# A fitted model's guesses

crystal	space group	method	vibrational free energy at 298 K [meV/atom]
PtAlTe	C2/m	ML-r²SCAN+rVV10	-25
Sr2GdSbS6	P21/c	ML-r2SCAN	-20
Mg2CdBe2S5	I-4m2	ML-r2SCAN	19
BaCaMg2Se4	P-1	ML-r²SCAN+rVV10	-32